Calculated results with some random noise added

## β-Ga2O3 [C2/m], Be_Ga-V_Ga pair
approximate HSE06 results
remark: Be_Ga–v_Ga can rearrange into a lower defect
energy of the -2/-3 transition above the valence band top: 2.33 eV

## low quartz (SiO2), first-neighbour pair formed by Hf substituting for Si and S at a site normally held by O
approximate HSE06 results
+1/0 thermodynamic level below the CBM: 5.61 eV

## diamond cubic Si [Fd-3m], Sn in place of one Si atom next to an extra, interstitial Cl atom
approximate HSE06 results
remark: Sn_Si–Cl_i(+1) is lower with its parts further apart
pair binding energy (Sn_Si(0) + Cl_i(+1) → Sn_Si–Cl_i(+1)): -0.13 eV

## baddeleyite-type HfO2, F substituting for O directly beside S at a site normally held by O
approximate HSE06 results
remark: F_O–S_O(+7) is lower with its parts further apart; F_O–S_O(+7) may not be converged; the host may rearrange around S_O(+6); S_O(+6) may not be converged; a level of F_O–S_O may be missing
binding energy (positive if they attract) (F_O(+1) + S_O(+6) → F_O–S_O(+7)): -0.73 eV

## 4H-SiC, complex of an interstitial F atom and one F atom in place of a host C atom at nearest-neighbour separation
approximate HSE06 results
binding energy of the +1 complex: 4.15 eV

## baddeleyite (ZrO2), 1NN complex of substitutional F on the O site with substitutional Ti on the Zr site
approximate HSE06 results
binding energy when E_F lies at the conduction band's bottom: 0.43 eV

## Nb [Im-3m], vacancy-mediated Mg diffusion, bcc, on Nb's site, paired with a vacancy of Nb
approximate r2SCAN results
migration barrier (in all three dimensions): 0.42 eV

## Si2N2O [Cmc21], nitrogen vacancy beside fluorine replacing an oxygen atom
approximate HSE06 results
remark: F_O–v_N(+4) may not be converged; F_O–v_N can rearrange into a lower defect; at or just beyond a band edge in HSE06
+4/+2 ionization level above the VBM: -0.16 eV

## CuAu-I ordered InGaAs2 [P-4m2], Be on Ga's site next to Si on Ga's site, an ordered alloy
approximate HSE06 results
remark: Be_Ga–Si_Ga(0) can rearrange into a lower defect
charge-neutral pair binding energy: 0.77 eV

## fluorite CaF2, complex of Y occupying one Ca site and the Y_Ca substitutional defect at nearest-neighbour separation
approximate HSE06 results
remark: the host may rearrange around Y_Ca–Y_Ca(0)
transition level for +2/0 relative to the VBM: 7.95 eV

## hexagonal La2O3, Hf_La-V_La complex
approximate HSE06 results
energy gain upon Hf_La(+1) + v_La(-3) → Hf_La–v_La(-2): 0.61 eV

## wurtzite AlN [P63mc], C_N-V_Al pair
approximate HSE06 results
remark: C_N–v_Al(+5) can rearrange into a lower defect; C_N–v_Al(+5) may not be converged; C_N–v_Al can rearrange into a lower defect; C_N(+4) may not be converged; v_Al can rearrange into a lower defect
fixed-charge binding energy for C_N(+4) + v_Al(+1) → C_N–v_Al(+5): 6.6 eV

## wurtzite GaN [P63mc], complex of a single Mn atom replacing Ga and Zn substituting for Ga at nearest-neighbour separation
approximate HSE06 results
defect-pair binding energy for Mn_Ga(+2) + Zn_Ga(-1) → Mn_Ga–Zn_Ga(+1): 1.13 eV

## bixbyite In2O3 [Ia-3], Al at an In site paired with a Zn_In substitution
approximate HSE06 results
neutral binding energy: 0.25 eV

## rhombohedral LaAlO3, Si_Al substitution beside substitutional Si on the Al sublattice
approximate HSE06 results
binding energy (positive if they attract) (Fermi level at mid-gap): 0.17 eV

## theta-Al2O3, Ga_Al-V_Al pair
approximate HSE06 results
binding energy (positive if they attract) (Ga_Al(0) + v_Al(-1) → Ga_Al–v_Al(-1)): -0.3 eV